Compound & Symmetry & Functional & Effective mass of electrons [mₑ] \\
\hline
B6 H4 O16 Rb6 Si1 & P212121 & ML-r²SCAN & 0.55 \\
CoTiF6 & R-3 & ML-r2SCAN+U & 29 \\
B10 Ba3 Br2 S17 & C2/c & ML-r²SCAN & 2.02 \\
Cl28 Gd3 Mn5 Pb2 & Cm & ML-r2SCAN+U+rVV10 & 7.3 \\
Cs3 Cu1 Mo1 S4 Se1 & Pmc21 & ML-r2SCAN+rVV10 & 2.9 \\
Al1 P1 S1 Se3 & P1 & ML-r2SCAN+rVV10 & 0.67 \\
C12H12N2S2 & P21 & ML-HSE06 with spin-orbit coupling where it matters, over all directions & 3.8 \\
Br1 Cl1 Mg1 & P21/m & ML-r2SCAN+rVV10 & 0.34 \\
Br4 Co1 Rb2 & Pnma & ML-r2SCAN+U+rVV10 & 24.6 \\
In2 Mo1 O11 Sc2 Zn3 & P21 & ML-r²SCAN & 1.23 \\
Cl3 In1 Pu1 & P3m1 & ML-r2SCAN+U+rVV10 & 19.6 \\
K3 Nb1 O2 S2 & Fmm2 & ML-r2SCAN+rVV10 & 1.42 \\